Surrogate-model predictions

When a film of Sc(0001) on Mo2N(101) (anti-anatase type) is calculated with surrogate r²SCAN+rVV10 (remark: this method has passed no lab check, and failed one on pairs that react), the work of separation is 4.45 J/m². When a MoSi2(101) [I4/mmm]/YRh2(110) [Fd-3m] stack is calculated with surrogate r²SCAN+rVV10, the work of separation is 4.17 J/m². We ran surrogate r²SCAN+rVV10 on I4/mmm ZrAl3(101) on P-3m1 La2O3(01-11) (remark: this method failed a lab check: work of separation) and found that its work of separation is 1.27 J/m². We ran surrogate r²SCAN+rVV10 on a LaCd(100) [Pm-3m]/SnF4(001) [I4/mmm] stack (remark: this method failed a lab check: work of separation) and found that its work of separation is 4.83 J/m². When a W(111) [Im-3m]/CoSn2(110) [I4/mcm] stack is calculated with surrogate r²SCAN+rVV10, the work of separation is 3.9 J/m². When a film of Li(110) on NaTaO3(010) (orthorhombic perovskite type) is calculated with surrogate r²SCAN+rVV10 (remark: this method failed a lab check: a work of adhesion's change between two substrates), the work of separation is 1 J/m². We ran surrogate r²SCAN+rVV10 on P63/mmc Hf3Al3C5(0001) on P42/mnm GeO2(100) (remark: this method failed a lab check: work of separation) and found that its work of separation is 3.13 J/m². When a PrPt2(110) [Fd-3m]/YB12(110) [Fm-3m] stack is calculated with surrogate r²SCAN+rVV10, the work of separation is 3.96 J/m². When a W(100) [Im-3m]/V3B2(110) [P4/mbm] stack is calculated with surrogate r²SCAN+rVV10, the work of separation is 5.82 J/m². When a TiO(001) [C2/m]/Mo5Ge3(101) [I4/mcm] stack is calculated with surrogate r²SCAN+rVV10, the work of separation is 2.71 J/m². When an ErAs(100) [Fm-3m]/NbC(100) [Fm-3m] stack is calculated with surrogate r²SCAN+rVV10, the work of separation is 1.19 J/m². When a film of Ir(001) on MgWO4(−111) (wolframite type) is calculated with surrogate r²SCAN+rVV10 (remark: this method failed a lab check: a work of adhesion's change between two substrates), the work of separation is 1.28 J/m². We ran surrogate r²SCAN+rVV10 on I-42m Cu2CdSiTe4(001) on Immm Na2PtO2(001) and found that its work of separation is 0.47 J/m². We ran surrogate r²SCAN+rVV10 on an YB2(10-10) [P6/mmm]/LaCu2(0001) [P6/mmm] stack and found that its work of separation is 4.07 J/m². When a Bi(0001) [R-3m]/AuZn(100) [Pm-3m] stack is calculated with surrogate r²SCAN+rVV10, the work of separation is 0.97 J/m². When a CsBr(100) [Pm-3m]/KF(100) [Fm-3m] stack is calculated with surrogate r²SCAN+rVV10, the work of separation is 0.15 J/m².